Estimates from a network trained on simulations for materials that may not exist.

crystal & symmetry & functional & remark & result \\
\hline
Ga2Co3Sm & P6/mmm, hexagonal & ML-r2SCAN meta-GGA & - & plasma frequency 2.83 eV \\
Zr2MoO12P2 & Pbcn, orthorhombic & ML-r2SCAN meta-GGA & - & hole mass 9.2 m_e \\
Zn3Sb2O8 & P21/c, monoclinic & ML-r²SCAN+rVV10, averaged at 300 K & - & mean hole mass 4.3 mₑ \\
CaAgF3 & Cmcm, orthorhombic & ML-r²SCAN+U and HSE06 & - & static dielectric constant 8.9 \\
Al(100) [Fm-3m] contact on BaAgSb(11-20) [P63/mmc], lattice match 2 & - & ML-r²SCAN+rVV10 with HSE06 band edges & this method failed a lab check & electron barrier 0.23 eV \\
LiGeSeS (001) & P-1, triclinic & ML-r²SCAN+rVV10 & - & surface energy 0.24 J/m2 \\
Na2SrO2 (211) & I41/amd, tetragonal & ML-r2SCAN meta-GGA & - & ionization energy 2.93 eV \\
1L PtS2 on a 1T-TaS2 electrode & - & ML-r²SCAN+rVV10 with HSE06 band edges & this method failed a lab check & electron barrier 0.96 eV \\
Cu2V2O7 & P21/c & ML-r²SCAN+U & - & mean electron effective mass 9.6 m_e \\
glassy Ge27Si22Se38S13 & - & an ML model of a learned potential & - & density 3.50 g/cm³ \\
Fe4ZnSi2AsO12 & Fmm2, orthorhombic & ML-r²SCAN+U & - & hole mass 20.3 m_e \\
Sr2GaRuO6 & C2/m & ML-r²SCAN and HSE06 & - & static dielectric constant 23.9 \\